Estimates from a network trained on simulations for known or invented materials.

With ML-r2SCAN meta-GGA, we obtain for a neutral vacancy on the gadolinium sublattice in Gd2O3 in No. 12 (Gd-rich) a formation energy of 12.64 eV.